Output of a DFT surrogate for real and hypothetical materials.

[ML-r²SCAN+rVV10 with HSE06 band edges] orthorhombic Sc2S3(001)/zircon-type HfSiO4(101) heterointerface: valence band offset Ev(Sc2S3) − Ev(HfSiO4) = 2.4 eV